{"formula": "Y₆Ga₂Ag₄B₄N₇", "sg": "P4/mmm", "xc": "ML-r²SCAN", "lightness in the CIE L*a*b* color space": 64.8}
{"formula": "Sc₄Ni₂PdGa", "sg": "R3̄m", "xc": "ML-r²SCAN", "lightness in the CIE L*a*b* color space": 67.7}
{"formula": "BaNiAgGe₂", "sg": "P4/nmm", "xc": "ML-r²SCAN", "lightness in the CIE L*a*b* color space": 75.8}
{"formula": "Hf₂Ni₆Si", "sg": "C2/m", "xc": "ML-r²SCAN", "lightness in the CIE L*a*b* color space": 80.0}
{"formula": "ZnHfNb₆", "sg": "P4/mmm", "xc": "ML-r²SCAN", "lightness in the CIE L*a*b* color space": 82.1}
{"formula": "MgPdCuSn", "sg": "F4̄3m", "xc": "ML-r²SCAN", "lightness in the CIE L*a*b* color space": 76.6}
{"formula": "Ti₂Na", "sg": "I4/mmm", "xc": "ML-r²SCAN", "lightness in the CIE L*a*b* color space": 80.5}
{"formula": "ZrMoZn₄", "sg": "F4̄3m", "xc": "ML-r²SCAN", "lightness in the CIE L*a*b* color space": 77.4}
{"formula": "Ga₂MgCu₃Ge₄", "sg": "P4̄m2", "xc": "ML-r²SCAN", "lightness in the CIE L*a*b* color space": 85.6}
{"formula": "BaCaPdAg", "sg": "R3m", "xc": "ML-r²SCAN", "lightness in the CIE L*a*b* color space": 76.3}
{"formula": "YTi₄Al₃V₃Ru", "sg": "Cm", "xc": "ML-r²SCAN", "lightness in the CIE L*a*b* color space": 78.5}
{"formula": "Zr₆NiSc₅", "sg": "Cmmm", "xc": "ML-r²SCAN", "lightness in the CIE L*a*b* color space": 78.9}
{"formula": "ScYZnIn", "sg": "F4̄3m", "xc": "ML-r²SCAN", "lightness in the CIE L*a*b* color space": 77.9}
{"formula": "Ag₅Au₄Ni₄", "sg": "I4/m", "xc": "ML-r²SCAN", "lightness in the CIE L*a*b* color space": 83.0}
{"formula": "V4Fe3", "sg": "P6/mmm", "xc": "ML-r²SCAN", "lightness in the CIE L*a*b* color space": 82.4}
{"formula": "Y₂NiAs₂", "sg": "P6₃/mmc", "xc": "ML-r²SCAN", "lightness in the CIE L*a*b* color space": 68.7}
{"formula": "Y₃NiPd₂", "sg": "P3̄m1", "xc": "ML-r²SCAN", "lightness in the CIE L*a*b* color space": 74.9}
{"formula": "Pd₂AuGe", "sg": "Pnma", "xc": "ML-r²SCAN", "lightness in the CIE L*a*b* color space": 79.0}
{"formula": "Y₆Sc₁₅P₁₃S₅O₃", "sg": "I4/m", "xc": "ML-r²SCAN", "lightness in the CIE L*a*b* color space": 60.2}
{"formula": "Gd₁₂TaSb₄C₃N₅", "sg": "P2₁/m", "xc": "ML-r2SCAN+rVV10", "lightness in the CIE L*a*b* color space": 66.9}
{"formula": "CrNi2Rh5", "sg": "I4/mmm", "xc": "ML-r²SCAN", "lightness in the CIE L*a*b* color space": 88.9}
{"formula": "V₄W₄Cr", "sg": "I4/mmm", "xc": "ML-r²SCAN", "lightness in the CIE L*a*b* color space": 80.5}
{"formula": "SrNi₂Al₃", "sg": "P6/mmm", "xc": "ML-r²SCAN", "lightness in the CIE L*a*b* color space": 74.8}
{"formula": "Ba₈PtAu₂", "sg": "C2/m", "xc": "ML-r²SCAN", "lightness in the CIE L*a*b* color space": 80.7}